Machine-learning estimates, not calculations

Calculations on the phosphorus-cobalt pair (P_Hf–Co_i) in monoclinic HfO2 in P21/c, #14 with surrogate HSE06 yield a complex binding energy (neutral defects, positive if bound) of 1.82 eV. With estimated HSE06, we obtain for C on Zr's site next to Hf on Zr's site in monoclinic ZrO2 in P21/c a complex binding energy (C_Zr^{2-} + Hf_Zr^{0} → (C_Zr–Hf_Zr)^{2-}, positive if bound) of 0.08 eV. With estimated HSE06, we obtain for the carbon-manganese pair (C_i–Mn_i) in Si-I a complex binding energy (C_i^{0} + Mn_i^{0} → (C_i–Mn_i)^{0}, positive if bound) of 2.25 eV. With ML-HSE06, we obtain for the rhenium-antimony pair (Re_Si–Sb_C) in 4H-CSi (remark: shallow levels aren't counted) a transition level ε(1+/0) measured down from the CBM of 1.05 eV.